Machine-learning estimates for real and hypothetical materials:

Q: What does ML-r2SCAN+rVV10 with HSE06 band edges give for C2/m As2Te3(100) contacted by Pnma Ni2Ge(100) (remark: this method failed a lab check)?
A: The Schottky barrier to the conduction band is 0.26 eV.

Q: What does ML-r2SCAN, quasi-harmonic to first order give for Mg1 Rh2 S4 [No. 227]?
A: The average linear CTE at 300 K (r2SCAN) is 5.8 ppm/°C.

Q: What does ML-r2SCAN+rVV10 give for Be1 Ca2 Sb2 [No. 122] (at T = 300 K)?
A: The monoisotopic lattice thermal conductivity is 3.09 W/mK.

Q: What does ML-r2SCAN+U give for Ge5 O22 Sb2 Sr3 Ti4 [No. 31]?
A: The electron effective mass is 3.5 m₀.

Task: estimate the ML-r2SCAN+U result for Ca3 Mn1 O8 Tc2 [No. 2].
Answer: electron effective mass 3.8 m₀

Q: What does ML-r2SCAN+rVV10 with HSE06 band edges give for monolayer ZrS2 on PtTe (remark: this method failed a lab check)?
A: The Schottky barrier to the conduction band is 0.29 eV.

Q: What does an ML model of a dielectric-dependent hybrid + spin-orbit coupling give for the interface of LaScO3 with KTaO3, pseudomorphic on BiScO3(001) (remark: this method failed a lab check)?
A: The conduction-band offset (KTaO3 minus LaScO3) is -2.50 eV.

Q: What does ML-DFT (r2SCAN) give for the (211) surface of LaErRh2O6 [Pmc21]?
A: The γ_surf is 1.73 J/m^2.

Q: What does ML-DFT (r2SCAN) give for CuFeIn2O5 [P-6m2]?
A: The ε_s is 12.4.

Q: What does ML-hybrid DFT (HSE06) give for Ac2 Ca6 La1 O18 Os3 [No. 7]?
A: The estimated energy band gap is 2.37 eV.

Task: estimate the ML-r2SCAN+rVV10 result for fluorite-structured CaF2(110) covered by Sn(100) (remark: this method failed a lab check).
Answer: interfacial cleavage energy 0.33 J/m^2

Q: What does ML-PBEsol + spin-orbit coupling give for Ba6 Ge2 In2 La1 Sr1 [No. 65]?
A: The room-temperature resistivity is 164 μΩ-cm.